ML-DFT (r2SCAN) predicts that TiGaCr (space group Ima2) has a predicted band gap of 0.00 eV.

ML-DFT (r2SCAN) predicts that OPtCu2 (space group Cmcm) has a plasma frequency of 3.29 eV.

ML-r²SCAN+rVV10 with HSE06 band edges gives InSe monolayer in contact with MoSi2(110) (remark: this method failed a lab check) an electron barrier of 0.24 eV.

ML-DFT (r2SCAN) gives Ru2LaAs2 (space group I4mm) a plasma frequency of 3.68 eV.

ML-DFT (r2SCAN) predicts that Mo alloyed with In (T = 600 K) has a free energy of segregation to grain boundaries of -0.93 eV.

ML-HSE06 + spin-orbit coupling predicts that the interface of MgSe with HgxMg1−xSe (x = 0.5), pseudomorphic on InAs(110) (remark: this method failed a lab check) has a hole barrier from the first layer into the second of -0.71 eV.

an ML model of the study of adsorption in HSE06+D4 (starting from r²SCAN's structures) predicts that a (010)-oriented surface of In6MgSr (space group Amm2) has an adsorption energy of H2O by HSE06+D4 of -0.76 eV.

ML-DFT (r2SCAN) predicts that a (0001)-oriented surface of Nb12NaC8Se8 (space group P63/mmc) has a work function of 2.90 eV.

ML-DFT (r2SCAN) predicts that La3Rh2Pt (space group R-3c) has a bulk modulus of 80 GPa.

ML-r²SCAN+rVV10 predicts that AgCa2SbSe4 (space group P2/m) has a formation energy of -1.23 eV per atom.

ML-DFT (r2SCAN) predicts that Ag6Ni2Si (space group I4/mcm) has a predicted band gap of 0.00 eV.

ML-DFT (r2SCAN) predicts that a single nickel impurity atom in scandium (space group Fd-3m) has a heat of solution from its element of -0.06 eV.